Surrogate-model predictions for materials that may not exist (not simulated directly).

VNaO3 in R-3c, (01-18) slab | ML-r2SCAN | ionization energy 7.13 eV
GaPbO3 in P-1, (-111) slab | ML-r2SCAN | ionization energy 6.27 eV